Machine-learning estimates, not calculations

Formula, Space group, Case, Method, Result
tungstenite (WS2), P63/mmc, Cd_W-O_S complex, ML-estimated HSE06, binding energy in the neutral charge state 0.6 eV
α-Al2O3, -, Re at a site normally held by Al in the first coordination shell of an extra H atom between lattice sites, ML-HSE06, "energy lowering upon pairing, Re_Al(+3) + H_i(+1) → Re_Al–H_i(+4) -1.24 eV"
rhombohedral LaAlO3, -, C on O's site next to a vacancy of La, ML-estimated HSE06, binding energy of the pair in charge state +1 3.69 eV
Si2N2O, Cmc21, complex of As on the N site and a Se_N substitution, estimated HSE06, binding energy associated with As_N(0) + Se_N(+1) → As_N–Se_N(+1) 0.18 eV
α-SnO, -, Ga substituting for Sn next to the Be_i defect, surrogate HSE06, E_B (neutral) 1.3 eV
zinc-blende ZnSe, -, interstitial C atom immediately neighbouring Ga at a site normally held by Zn, surrogate HSE06, complex binding energy for total charge 0 0.87 eV
β-Ga2O3, -, La_Ga substitutional defect in the first coordination shell of C at an interstitial site, estimated HSE06, pair binding energy for a Fermi level at mid-gap 0.12 eV
4H-SiC, -, Mn_i-Ni_i pair, surrogate HSE06, fixed-charge binding energy for Mn_i(0) + Ni_i(0) → Mn_i–Ni_i(0) 0.83 eV
bixbyite In2O3, -, complex of one P atom in place of a host O atom and the F interstitial at nearest-neighbour separation, surrogate HSE06, fixed-charge binding energy for P_O(+1) + F_i(-1) → P_O–F_i(0) 0.97 eV
InGaZnO4, P2/m, "Si_In substitutional defect directly beside a single F atom replacing O, an ordered alloy", estimated HSE06, fixed-charge binding energy (q = +2) 0.01 eV
m-ZrO2, -, C atom occupying an O site next to a Mo_Zr substitution, estimated HSE06, binding energy (positive if they attract) (between neutral defects) 2.68 eV
wurtzite AlN, -, Cd_Al-P_Al complex, surrogate HSE06, energy gain upon Cd_Al(-1) + P_Al(0) → Cd_Al–P_Al(-1) 0.4 eV